1. C3H9Br2B (P21/c): ML-r2SCAN+rVV10 bulk modulus K 8.9 GPa
2. KFTe (P63/mmc), (0001) surface: ML-r2SCAN+rVV10 surface formation energy 0.29 J/m²
3. (0 1 -1) Li2Ti2Al2TeO7 surface (P-1), from the bulk band edges: ML-r2SCAN ionisation energy 5.18 eV
4. Te88Se12 glass: ML-HSE06 (remark: a learned potential made the glass) predicted band gap excluding tail states 1.12 eV
5. Hf0.54Y0.31Zr0.15O0.792N0.702 glass: ML-r2SCAN (remark: a learned potential made the glass) static k value 23.7
6. HfZrGe2O8 (P2): ML-PBE0 (remark: without LO-TO splitting) highest optical phonon frequency at Γ 852 cm-1
7. Zn4Mo12PO3 (P2/m): ML-r2SCAN free-carrier plasma frequency 3.36 eV
8. Ge(110) covered by YSi: ML-r2SCAN energy per unit interface area -0.16 J/m²